Rough figures, taken from calculations and perturbed at random

According to approximate HSE06 hybrid DFT, Ca on Al's site in alpha-Al2O3 in R-3c has an acceptor ionization energy (0/-1) of 1.11 eV.

According to approximate HSE06 hybrid DFT, C on O's site next to Ti on Ga's site in β-Ga2O3 in C2/m has a transition level ε(+3/+1) measured from the VBM of 2.13 eV.